Predictions of a model fitted to DFT for materials that may not exist (not calculations):

formula & space group & functional & single-crystal elastic constant C11 [GPa] \\
\hline
Bi$_{2}$Ca$_{6}$Rh & P$\bar{6}$2m & ML-r2SCAN+rVV10 & 69 \\
BNiZr$_{3}$ & Cmcm & ML-DFT-r2SCAN & 207 \\
CrO$_{3}$ (chromic anhydride) & Pna2$_{1}$ & ML-DFT-r2SCAN & 31 \\
AsGa$_{2}$N & F$\bar{4}$3m & ML-DFT-r2SCAN & 163 \\
Ru3As2 & P63/mmc & ML-DFT-r2SCAN & 325 \\
Ba3CaCu2S2O12 & P1 & ML-DFT-r2SCAN & 144 \\
YbV9SbO25 & Fm-3 & ML-r2SCAN+U & 139 \\
AsLa$_{6}$O$_{3}$P$_{2}$ & C2/m & ML-r2SCAN+rVV10 & 152 \\
SrCr4Si12P2O41 & P-1 & ML-r2SCAN+U & 127 \\
Be$_{4}$C$_{5}$Ti$_{3}$ & R$\bar{3}$m & ML-DFT-r2SCAN & 537 \\
Hf$_{2}$PtRh & Amm2 & ML-DFT-r2SCAN & 238 \\
Ag$_{2}$Sb$_{2}$Sr & P4/nmm & ML-r2SCAN+rVV10 & 80 \\
CoIr$_{2}$RhV$_{2}$Zn$_{2}$ & P$\bar{4}$m2 & ML-DFT-r2SCAN & 368 \\
Hf2Zr6Pd3Ag & P4/mmm & ML-DFT-r2SCAN & 200 \\
Ca$_{2}$Pd$_{3}$Y & Cmmm & ML-DFT-r2SCAN & 105 \\
AlCaCu & P$\bar{6}$2m & ML-DFT-r2SCAN & 96 \\
AuLa & Pm$\bar{3}$m & ML-DFT-r2SCAN & 103 \\
Ni5Ag4Al & P4/mmm & ML-DFT-r2SCAN & 207 \\
EuY & Pm$\bar{3}$m & ML-DFT-r2SCAN & 44 \\
ordered BaIn$_{0.5}$Ga$_{1.5}$ & P$\bar{6}$m2 & ML-DFT-r2SCAN & 82 \\
Se$_{3}$SmTm & P2$_{1}$/m & ML-DFT-r2SCAN & 107 \\
Hf$_{3}$Ir$_{3}$SiZn$_{2}$ & P$\bar{6}$2m & ML-DFT-r2SCAN & 332 \\
Co$_{2}$HfIn & P4/mmm & ML-DFT-r2SCAN & 234 \\
LuMnRbS$_{3}$ & Cmcm & ML-DFT-r2SCAN & 76 \\